Fr₃Rb₂ZnBr₁₀ (francium rubidium zinc bromide) (Cm)
functional: ML-r2SCAN+rVV10
predicted band gap Eg: 0.42 eV

Mo3Re4Ni (Im-3m)
functional: ML-DFT-r2SCAN
shear elastic modulus: 126 GPa

L21 ScCo₂Ge, (331) face
functional: ML-DFT-PBEsol
work function φ: 3.64 eV

junction between Hg₀.₅Zn₀.₅S₀.₆₂₅Te₀.₃₇₅ and Zn₀.₅Cd₀.₅Se (substrate: InP(110))
functional: ML-HSE06 + spin-orbit coupling
remark: this method failed a lab check
barrier height for electrons going from the first layer to the second layer: 0.39 eV